Predictions of a model fitted to DFT for known or invented materials (not first-principles results):

At the ML-DFT-r2SCAN level, Ba$_{3}$Lu deposited on amorphous HfSiO$_{4}$ (remark: a learned potential made the glass; this method failed a lab check) shows an effective work function of the metal on the dielectric of 3.6 eV.

At the ML-DFT-HSE06 level, non-crystalline 84SiO$_{2}$–16MgO (mol%) (remark: a learned potential made the glass) shows an estimated energy gap including band tails of 5.7 eV.

According to ML-r2SCAN+rVV10, AgLaSeS (R3) has an E$_{form}$ of -1.6 eV per atom.

At the ML-r2SCAN+rVV10 level, C$_{12}$H$_{11}$IN$_{2}$S (Cc) shows an E$_{form}$ of 0.0 eV per atom.

At the ML-DFT-HSE06 level, Be$_{2}$CuP$_{2}$N$_{5}$ (C222$_{1}$) shows an estimated energy gap of 3.7 eV.

At the ML-DFT-r2SCAN level, non-crystalline 24.2In$_{2}$O$_{3}$–36SnO$_{2}$–29.8ZnO–9.9HfO$_{2}$ (mol%) (remark: a learned potential made the glass) shows a DC dielectric constant of 16.

According to ML-r2SCAN+rVV10, C6H8N2O6 (P-1) has an E$_{form}$ of -0.6 eV per atom.

According to ML-DFT-r2SCAN, the (0001) surface of Rb2BaPo2 (P-3m1) has an ionization potential (IP) of 2.7 eV.

At the ML-r2SCAN+rVV10 level, CoAl(110) deposited on B-terminated NbB$_{2}$(0001) (remark: this method failed a lab check) shows a separation work of 4.0 J m-2.

According to ML-DFT-HSE06, TlHg6Se4Br5 (I4/m) has an estimated energy gap of 2.7 eV.

At the ML-DFT-r2SCAN level, a (10$\bar{1}$0) slab of Pt$_{2}$V (P6$_{2}$22) shows a work function φ of 4.9 eV.

According to ML-r2SCAN on a learned potential's paths, migration of the O vacancy in Sc$_{6}$O$_{5}$N (C2/m) (path: the easiest) has a migration barrier of 2.7 eV.

According to ML-DFT-r2SCAN, Rh$_{10}$Ni$_{2}$Co$_{3}$V$_{5}$ (P3m1) has a plasma energy of 2.7 eV.

According to ML-HSE06+SOC, Ge/Hg0.5Zn0.5S0.6875Se0.3125 on GaP(001) (remark: this method failed a lab check) has a conduction band offset (Hg$_{0.5}$Zn$_{0.5}$S$_{0.6875}$Se$_{0.3125}$ relative to Ge) of -0.6 eV.

According to ML-DFT-r2SCAN, Zn$_{2}$FeSc$_{2}$ (Immm) has an E$_{form}$ of -0.2 eV per atom.

According to ML-DFT-r2SCAN, Gd$_{10}$Si$_{8}$O$_{3}$ (P6/mmm) has a bulk modulus of 97 GPa.

According to ML-DFT-HSE06, Co on Ga's site in InGa7O12 (P-1) (remark: further charges may be stable) has a transition level ε(0/-1) measured from the VBM of 2.4 eV.

At the ML-r2SCAN+rVV10 level, ThRb$_{2}$O$_{2}$F$_{4}$ (Pnma) shows an estimated energy gap of 4.1 eV.

According to ML-r2SCAN+U and HSE06, Ca$_{4}$Sr$_{3}$F$_{14}$ (P6mm) has an electronic dielectric constant of 2.2.

At the ML-r2SCAN+rVV10 with HSE06 band edges level, I-42d ZnSnP2(100) on P63/mmc InSe(0001) shows a valence band offset (ZnSnP$_{2}$ relative to InSe) of 0.2 eV.

According to ML-r2SCAN and r2SCAN+rVV10, NaGaCl$_{4}$ (Pnna) has a static dielectric constant of 5.1.

At the ML-DFT-HSE06 level, CsYTi2O6 (P4/mmm) (remark: without LO-TO splitting) shows a maximum zone-center phonon frequency (no LO-TO splitting) of 843 cm-1.

According to ML-r2SCAN+U and PBEsol+U, TlPuC$_{2}$O$_{6}$ (Cccm) has an electronic dielectric constant of 3.6.

According to ML-DFT-r2SCAN, the (0001) surface of Ti3Nb2Ga2 (R-3m) has a work function φ of 3.8 eV.